Predictions of a model fitted to DFT for possibly hypothetical materials:

When C6H11NO (space group #15) is calculated with ML-r2SCAN+rVV10, the mh is 8 mₑ.
We ran ML-r2SCAN+rVV10 on C5H2N2O6U (space group C2/c) and found that its mh is 8 mₑ.
When Sr3Ti5O12 (space group #4) is calculated with ML-r2SCAN+U, the mh is 9 mₑ.
We ran ML-r2SCAN+U on Na4Mn3Zn2Cu3O12 (space group #6) and found that its mh is 3.1 mₑ.
When CaBiCuS3 (space group #46) is calculated with ML-r2SCAN, the mh is 1.3 mₑ.
When ZnCaMgSe3 (space group Cmcm) is calculated with ML-r2SCAN+rVV10, the mh is 0.8 mₑ.
When As6O5F8 (space group #1) is calculated with ML-r2SCAN+rVV10, the mh is 5 mₑ.
When Sr2MgTa3N3O6 (space group Pmc21) is calculated with ML-r2SCAN, the mh is 1.1 mₑ.
We ran ML-r2SCAN on PmP2O6Br (space group P1) and found that its mh is 5 mₑ.
We ran ML-r2SCAN on Na2Mg2TeO6 (space group #12) and found that its mh is 5 mₑ.
When KAcPo2 (space group #166) is calculated with ML-r2SCAN+rVV10, the mh is 0.8 mₑ.
When Zn4In2SnH2Br2O15 (space group #2) is calculated with ML-r2SCAN, the mh is 6 mₑ.
When YCo(BO3)2 (space group #51) is calculated with ML-r2SCAN+U, the mh is 4 mₑ.
When LiBrSe2·3H2O (space group #2) is calculated with ML-r2SCAN+rVV10, the mh is 3.2 mₑ.
When RbMg4BeInTe7 (space group #63) is calculated with ML-r2SCAN, the mh is 1.0 mₑ.
When Sr2SnS3F2 (space group #62) is calculated with ML-r2SCAN, the mh is 2.0 mₑ.